ML-r2SCAN+rVV10 with HSE06 band edges gives monolayer α-In₂Se₃ (octahedral In down)/Ru(101̄0) (remark: this method failed a lab check) an n-type Schottky barrier of -0.04 eV.